Q: What does ML-DFT-r2SCAN give for orthorhombic Ga4Ge3O24PbSb4 (space group Pmm2, #25)?
A: The vibrational free energy (298 K) is 54 meV/atom.

Task: estimate the ML-DFT-r2SCAN result for monoclinic Al5Bi2Ga5P8 (space group P21, #4).
Answer: vibrational free energy (298 K) 5 meV/atom

Q: What does ML-DFT-r2SCAN give for CsPS3 (space group P-1)?
A: The vibrational free energy (298 K) is -17 meV/atom.

Task: estimate the ML-DFT-r2SCAN result for tetragonal BaNa2O4Si (space group I-42m, #121).
Answer: vibrational free energy (298 K) 32 meV/atom

Q: What does ML-DFT-r2SCAN give for cubic S4Sn2Zn (space group Fd-3m, #227)?
A: The vibrational free energy (298 K) is -24 meV/atom.

Task: estimate the ML-r²SCAN+rVV10 result for ZnInPTe (space group R3m).
Answer: vibrational free energy (298 K) -30 meV/atom

Task: estimate the ML-DFT-r2SCAN result for monoclinic Cu2GeSe2Te2Zn (space group C2, #5).
Answer: vibrational free energy (298 K) -39 meV/atom

Q: What does ML-DFT-r2SCAN give for rhombohedral C4CaO12Zn3 (space group R32, #155)?
A: The vibrational free energy (298 K) is 78 meV/atom.

Task: estimate the ML-DFT-r2SCAN result for monoclinic AsBrEuO2 (space group P21/m, #11).
Answer: vibrational free energy (298 K) -8 meV/atom

Q: What does ML-DFT-r2SCAN give for triclinic Ba3N4SrTi (space group P-1, #2)?
A: The vibrational free energy (298 K) is -3 meV/atom.

Q: What does ML-DFT-r2SCAN give for monoclinic N5Tm (space group P21/m, #11)?
A: The vibrational free energy (298 K) is 76 meV/atom.

Task: estimate the ML-DFT-r2SCAN result for monoclinic AsO4Rh (space group P21/c, #14).
Answer: vibrational free energy (298 K) 59 meV/atom

Q: What does ML-r²SCAN+rVV10 give for orthorhombic Cs2Mn3Te4 (space group Fmmm, #69)?
A: The vibrational free energy (298 K) is -65 meV/atom.

Task: estimate the ML-DFT-r2SCAN result for trigonal CGaTa (space group P3m1, #156).
Answer: vibrational free energy (298 K) 19 meV/atom

Q: What does ML-DFT-r2SCAN give for orthorhombic BC2N4Sc (space group Pbcn, #60)?
A: The vibrational free energy (298 K) is 104 meV/atom.

Q: What does ML-r²SCAN+rVV10 give for monoclinic Cl2H5Mn4NiP3 (space group P21/m, #11)?
A: The vibrational free energy (298 K) is 71 meV/atom.